Calculated results with some random noise added

At the approximate r2SCAN level, Be interstitial in the +2 charge state in ZnTe in F-43m (zinc-blende) shows a migration barrier (in all three dimensions) of 0.72 eV.